Machine-learning estimates, not calculations

A complex of the V_O defect and one Cu atom in an interstitial position at nearest-neighbour separation in monoclinic HfO2 (P21/c) was studied in ML-predicted HSE06 (remark: shallow levels aren't counted), where its ε(0/-1) − E_V equals 4.93 eV.